Approximate values from a learned model for possibly hypothetical materials (not first-principles results).

ML-r²SCAN run on amorphous Sr49Al38Sb13 oxide (remark: a learned potential made the glass) finished: predicted bandgap with tail states = 3.46 eV
ML-r²SCAN run on Ti2LaBa3O9 [P-3m1], (0001) facet finished: work function Φ = 3.23 eV
ML-r2SCAN+rVV10 run on Li3ZnCdSn2As5 [I-42m], (001) surface finished: specific surface energy = 0.65 J m⁻²
ML-r²SCAN run on PMW (Pb2MgWO6) [Pa-3] finished: mh = 1.67 mₑ
ML-r²SCAN run on AgGa3Y3 [C2/m] finished: ΔHf = -0.65 eV per atom
an ML model of a dielectric-dependent hybrid with spin–orbit coupling run on β-Al0.5In0.25Ga1.25O3/β-AlGaO3 heterojunction, pseudomorphic on β-AlGaO3(−201) (remark: this method failed a lab check) finished: conduction band discontinuity ΔEc (positive if higher in the second layer) = 0.66 eV
ML-r2SCAN+rVV10 with HSE06 band edges run on RuSb2(010) (Pnnm) deposited on Sr2SnS4(010) (Ama2), coincidence cell 2 finished: valence band discontinuity ΔEv (positive if higher in the film) = 1.36 eV
ML-r²SCAN run on body-centered tetragonal indium metal, dilute Al impurity finished: solution energy E_sol (elemental solute reference) = 0.55 eV
ML-r²SCAN run on InIrCoHf [I-4m2] finished: shear modulus = 86 GPa
ML-r2SCAN+rVV10 with HSE06 band edges run on Ag(100) (Fm-3m)/Co3O4(100) (Fd-3m) stack (remark: this method failed a lab check) finished: Schottky barrier Φn = 1.33 eV
ML-r²SCAN run on DyZnAsO [P4/nmm] finished: mh = 0.40 mₑ
ML-r²SCAN run on IrTh6S4 [Cmcm] finished: bulk modulus B0 = 106 GPa